Machine-learning estimates for possibly hypothetical materials (not calculations).

With ML-r²SCAN, we obtain for rhombohedral NaSbF6 (sodium hexafluoroantimonate) (#148) a cohesive energy with spin-orbit coupling of 3.8 eV/atom.
Calculations on SrIn3Ga2 (C2/m) with ML-r²SCAN+rVV10 yield a cohesive energy with spin-orbit coupling of 2.8 eV/atom.
With ML-r²SCAN+rVV10, we obtain for monoclinic In-Sn-Bi compound In2SnBi2 (#12) a cohesive energy with spin-orbit coupling of 2.4 eV/atom.
With ML-r²SCAN, we obtain for triclinic titanium vanadium gallium oxide Ti4V4Ga3O (#2) a cohesive energy with spin-orbit coupling of 4.7 eV/atom.
With ML-r²SCAN, we obtain for Y8Hf3Ni2C2S2O2 (Pmm2) a cohesive energy with spin-orbit coupling of 5.9 eV/atom.
Calculations on orthorhombic europium iridium oxide Eu3IrO7 (#63) with ML-r²SCAN yield a cohesive energy with spin-orbit coupling of 5.5 eV/atom.
With ML-r²SCAN+rVV10, we obtain for InBi2 (C2/m) a cohesive energy with spin-orbit coupling of 2.1 eV/atom.
With ML-r²SCAN, we obtain for tetragonal Hf-Sr-Mo-Ni compound HfSrMoNi (#99) a cohesive energy with spin-orbit coupling of 4.6 eV/atom.
Calculations on hexagonal nickel palladium antimonide NiPd6Sb4 (#187) with ML-r²SCAN yield a cohesive energy with spin-orbit coupling of 3.9 eV/atom.
Calculations on triclinic TaOI3 (tantalum oxytriiodide) (#2) with ML-r²SCAN+rVV10 yield a cohesive energy with spin-orbit coupling of 4.1 eV/atom.
With ML-r²SCAN, we obtain for monoclinic Co2SnGe3Pt16 (#12) a cohesive energy with spin-orbit coupling of 5.1 eV/atom.
Calculations on Ca2Ir2Ge3 (Cmcm) with ML-r²SCAN yield a cohesive energy with spin-orbit coupling of 4.7 eV/atom.
With ML-r²SCAN, we obtain for orthorhombic scandium gallium arsenide Sc5Ga2As2 (#64) a cohesive energy with spin-orbit coupling of 4.6 eV/atom.
Calculations on orthorhombic Ca6La6Hf3Zn15Cu2 (#38) with ML-r²SCAN yield a cohesive energy with spin-orbit coupling of 2.9 eV/atom.
Calculations on orthorhombic Sr6Si2NSe (#18) with ML-r²SCAN+rVV10 yield a cohesive energy with spin-orbit coupling of 3.7 eV/atom.
With ML-r²SCAN+rVV10, we obtain for monoclinic Li16MgMn3Pb8Se28 (#9) a cohesive energy with spin-orbit coupling of 3.2 eV/atom.